Surrogate-model predictions for known or invented materials.

TlInP2S6 in P-1 by ML-r2SCAN -> highest polar LO phonon frequency 611 1/cm
triclinic Cs3SbSe4 in P1, #1 by ML-r2SCAN and r2SCAN+rVV10 -> highest polar LO phonon frequency 262 1/cm
CaAs2 in Pc by ML-r2SCAN+rVV10 and r2SCAN -> highest polar LO phonon frequency 261 1/cm
rhombohedral Ca2P6O17 in R3, #146 by ML-r2SCAN -> highest polar LO phonon frequency 1349 1/cm
monoclinic NaEuPS4 in P21/m, #11 by ML-r2SCAN -> highest polar LO phonon frequency 586 1/cm
orthorhombic Na2Zn2Ti2O7 in Ama2, #40 by ML-r2SCAN -> highest polar LO phonon frequency 858 1/cm
cubic Pb2GdLu3O8 in Pn-3m, #224 by ML-r2SCAN and HSE06 -> highest polar LO phonon frequency 632 1/cm
rhombohedral ZnInSbSe in R3m, #160 by ML-r2SCAN -> highest polar LO phonon frequency 220 1/cm